Estimates, from a fitted model

For each compound: ML-estimated C33 [gigapascals]; ML-estimated Debye temperature Θ_D [kelvin]; ML-estimated thermal conductivity [W/(m K)]; ML-estimated energy of formation [eV/atom]; ML-estimated elastic modulus [GPa]
V3MnMg9AsO15 | 252 633 4.85 -2.75 200
AlCoSc | 156 442 16.0 -0.52 150
Ti3SiPd | 219 436 7.5 -0.64 200
ZnBr2F12 | 30.9 212 1.06 -1.30 24
Fe2YCO2 | 208 435 4.68 -1.62 170
Nb6ScCeS2O16 | 212 449 1.99 -2.93 160
Ge3AlN5 | 376 648 21.9 -0.54 270
Mg0.99Mn0.01O2H2 | 48.8 576 15.7 -1.92 90